Estimates, from a fitted model

Each compound, then its ML-estimated electron effective mass [m₀]
MgSnAs2 (space group I-42d), 0.081
InGaSrO4, 0.328
Eu₀.₈₄Ge₀.₁₆Se, 0.355
GaO₅ScZn₂, 0.369
AuCu₂InO₅, 2.09
FeInO₄Sr, 6.4
AuBr₄Tl, 1.55
BrSeTb, 0.77
Zn₀.₁₁₅Cd₁.₀₃₅In₁.₇Sn₀.₁₅O₄, 0.216
As₄Se₁₀, 0.51
GePb4Br4O4, 0.433
Sr2Cr2CO6, 2.97
Cd1.15In1.7Sn0.141P0.009O4, 0.224
BeK2Cl4, 0.467
BePRb, 0.454
Zn₀.₉₅Cd₀.₀₅Se, 0.141
B₂Rb₂Te₇, 0.63
In3AlN4, 0.134
Cs2ReBr6, 1.58
BGaSb₂, 0.230
Cr₂MgSe₄ (space group Fd3̄m), 0.482
CdSe₂Tl₂, 0.291
CaAl2Ge2O8 (space group P21/c), 0.463
Ba₆S₈Zr, 1.09